compound & space group & system & theory & result \\
\hline
La₄O₄SeS₂ & Amm2 & - & ML-r²SCAN & lattice contribution to the thermal conductivity at 300 K (directional average, single isotope per element, r2SCAN + BTE) 6.1 W/m·K \\
barium calcium tungsten nitride Ba₂CaWN₄ & Fddd & - & ML-r²SCAN & lattice contribution to the thermal conductivity at 300 K (directional average, single isotope per element, r2SCAN + BTE) 1.28 W/m·K \\
Mg9Zn2O10(OH)F & P21/m & at 300 K & ML-r²SCAN & lattice thermal conductivity without isotope scattering 10.2 W/m·K \\
MgSiMoN₄ & R3m & temperature: 300 & ML-r²SCAN & lattice contribution to the thermal conductivity at 300 K (directional average, single isotope per element, r2SCAN + BTE) 71 W/m·K \\
Al₂GeO₅ & Cc & at 300 kelvin & ML-r²SCAN & lattice thermal conductivity without isotope scattering 19.7 W/m·K \\
barium magnesium bismuth antimonide Ba₂MgBiSb & Cmc2₁ & at 300 kelvin & ML-r²SCAN+rVV10 & lattice thermal conductivity without isotope scattering 1.67 W/m·K \\
TlCuPS₃ & Cc & temperature: 300 & ML-r²SCAN & lattice contribution to the thermal conductivity at 300 K (directional average, single isotope per element, r2SCAN + BTE) 0.46 W/m·K \\
barium gallium telluride BaGa₄Te₇ & Pmn2₁ & temperature: 300 & ML-r²SCAN & lattice contribution to the thermal conductivity at 300 K (directional average, single isotope per element, r2SCAN + BTE) 0.48 W/m·K \\
As2PdW4Se3S8 & P-1 & temperature: 300 & ML-r²SCAN & lattice contribution to the thermal conductivity at 300 K (directional average, single isotope per element, r2SCAN + BTE) 21.3 W/m·K \\
BaNi₃(CO₃)₄ & R32 & at 300 kelvin & ML-r²SCAN+U & lattice thermal conductivity without isotope scattering 2.58 W/m·K \\
KSrBi & P43 & temperature: 300 & ML-r²SCAN & lattice contribution to the thermal conductivity at 300 K (directional average, single isotope per element, r2SCAN + BTE) 0.89 W/m·K \\
zinc tin antimonide ZnSnSb₂ & I4̄2d & at 300 kelvin & ML-r²SCAN+rVV10 & lattice thermal conductivity without isotope scattering 13.0 W/m·K \\
SrSiPSO3 & P-1 & at 300 K & ML-r²SCAN & lattice thermal conductivity without isotope scattering 1.93 W/m·K \\
Rb2CuTaTe4 & Fddd & - & ML-r²SCAN+rVV10 & lattice contribution to the thermal conductivity at 300 K (directional average, single isotope per element, r2SCAN + BTE) 0.53 W/m·K \\
Al₃O₃N & R3̄m & at 300 kelvin & ML-r²SCAN+rVV10 & lattice thermal conductivity without isotope scattering 44 W/m·K \\
NaMg₅CdInO₈ & P1̄ & at 300 kelvin & ML-r²SCAN & lattice thermal conductivity without isotope scattering 8.0 W/m·K \\